Estimates, from a fitted model

For each compound: ML-estimated fundamental band gap [eV]; ML-estimated formation enthalpy [eV/atom]; ML-estimated bulk modulus [gigapascals]; ML-estimated heat conductivity [W/(m K)]; ML-estimated melting point [kelvin]
K0.97Cs0.03SbSe2, 1.46 -0.73 18 1.0 838
Ag2ZrF2Se2S6, 1.76 -0.86 25 0.72 722
YK3P2O8, 7.54 -2.94 55 1.8 1589
PbEu0.25Pr0.75O2I, 2.29 -2.27 46 1.2 1423
CrBSeO5, 3.30 -1.86 57 4.4 1331
HgTb2Se4, 1.28 -1.57 61 1.1 1575
ZnGeS3, 3.00 -0.68 35 2.5 1037
CuCs4I6, 3.28 -1.44 11 0.41 736
Mg1.6Cd0.4Ge, 0.53 -0.29 55 3.5 1154
F6FeSn0.85V0.15, 2.81 -2.63 17 2.3 939
W2Fe2Ba2O11, 2.34 -2.43 90 2.6 1537
SnScNa, 0.40 -0.52 42 3.2 1308
Sr2(SeO4)F2, 4.96 -2.65 64 1.4 1318
HoFe0.58Cr0.42O3, 1.90 -2.99 180 3.5 2111
Tl3Cu3Nb0.1Ta1.9S8, 2.18 -0.72 28 0.9 1079
TbInHg2S5 (Cmc21), 2.10 -0.96 53 0.76 1185